crystal, symmetry, functional, remark, result
Ca₇In₁₀, R3̄m, ML-r2SCAN meta-GGA, -, product of electrical resistivity ρ and carrier mean free path λ 33.3 ×10⁻¹⁶ Ω m²
"Ti₂AlC(0001) on top of Bi₂O₂Se(103), coincidence cell 2", -, ML-r²SCAN+rVV10 with HSE06 band edges, this method failed a lab check, p-type barrier height 1.36 eV